Predictions of a model fitted to DFT for possibly hypothetical materials:

* Ga0.8125In0.1875N–In0.3125Al0.5625Ga0.125N heterointerface, coherently strained to (0001)-oriented GaN: ML-HSE06 + spin-orbit coupling (remark: this method failed a lab check) CBM of the second layer relative to the first layer 0.23 eV
* Al0.5Ga0.5As0.625Sb0.375–Al0.625Ga0.375As0.3125Sb0.6875 heterointerface, coherently strained to (001)-oriented GaSb: ML-HSE06 + spin-orbit coupling (remark: this method failed a lab check) CBM of the second layer relative to the first layer 0.35 eV
* In0.5Al0.5As/Al0.125Ga0.875As0.0625Sb0.9375 on InAs(001): ML-HSE06 + spin-orbit coupling (remark: this method failed a lab check) CBM of the second layer relative to the first layer 0.35 eV
* aluminum antimonide–In0.75Al0.1875Ga0.0625As heterointerface, coherently strained to (110)-oriented In0.3125Ga0.6875Sb: ML-HSE06 + spin-orbit coupling (remark: this method failed a lab check) CBM of the second layer relative to the first layer -1.49 eV
* GaSb/Hg0.6875Cd0.3125Se on GaSb(001): ML-HSE06 + spin-orbit coupling (remark: this method failed a lab check) CBM of the second layer relative to the first layer -1.15 eV
* In0.1875Al0.4375Ga0.375As–In0.375Al0.625As0.25P0.75 heterointerface, coherently strained to (001)-oriented In0.625Al0.375As: ML-HSE06 + spin-orbit coupling (remark: this method failed a lab check) CBM of the second layer relative to the first layer 0.11 eV
* Ga0.6875Al0.3125As–In0.8125Al0.1875As0.0625P0.9375 heterointerface, coherently strained to (001)-oriented GaAs: ML-HSE06 + spin-orbit coupling (remark: this method failed a lab check) CBM of the second layer relative to the first layer -0.17 eV
* Al0.6875Ga0.3125As0.375P0.625–Zn0.125Mg0.875S0.0625Se0.9375 heterointerface, coherently strained to (001)-oriented GaAs: ML-HSE06 + spin-orbit coupling (remark: this method failed a lab check) CBM of the second layer relative to the first layer 0.22 eV
* Ga0.1875Al0.8125As–GaP0.1875As0.8125 heterointerface, coherently strained to (001)-oriented GaAs0.1875Sb0.8125: ML-HSE06 + spin-orbit coupling (remark: this method failed a lab check) CBM of the second layer relative to the first layer -0.42 eV
* In0.875Ga0.125As0.625P0.375–In0.1875Al0.8125As0.6875Sb0.3125 heterointerface, coherently strained to (001)-oriented InP: ML-HSE06 + spin-orbit coupling (remark: this method failed a lab check) CBM of the second layer relative to the first layer 0.93 eV
* In0.5Al0.1875Ga0.3125As/In0.625Al0.25Ga0.125As0.5P0.5 on InP(001): ML-HSE06 + spin-orbit coupling (remark: this method failed a lab check) CBM of the second layer relative to the first layer 0.24 eV
* In0.1875Al0.625Ga0.1875N–In0.25Al0.375Ga0.375N heterointerface, coherently strained to (0001)-oriented GaN: ML-HSE06 + spin-orbit coupling (remark: this method failed a lab check) CBM of the second layer relative to the first layer -0.42 eV
* Ga0.8125In0.1875P–gallium arsenide heterointerface, coherently strained to (001)-oriented Si0.5Ge0.5: ML-HSE06 + spin-orbit coupling (remark: this method failed a lab check) CBM of the second layer relative to the first layer -0.16 eV
* In0.125Al0.875P/In0.5Al0.5As0.0625P0.9375 on GaAs(110): ML-HSE06 + spin-orbit coupling (remark: this method failed a lab check) CBM of the second layer relative to the first layer 0.19 eV
* GaP0.8125As0.1875–Al0.375Ga0.625As0.875Sb0.125 heterointerface, coherently strained to (001)-oriented InAs: ML-HSE06 + spin-orbit coupling (remark: this method failed a lab check) CBM of the second layer relative to the first layer 0.24 eV
* germanium–Ge0.125Si0.875 heterointerface, coherently strained to (110)-oriented Si: ML-HSE06 + spin-orbit coupling (remark: this method failed a lab check) CBM of the second layer relative to the first layer -0.11 eV